Within ML-DFT-r2SCAN, a (001)-oriented surface of AlBaGe3 (Fmm2) is found to have an adsorption energy of S by r2SCAN of -1.6 eV.

Within ML-RPBE, a (112)-oriented surface of TiAl3-type Ga3Nb is found to have an adsorption energy of C by RPBE of 2.4 eV.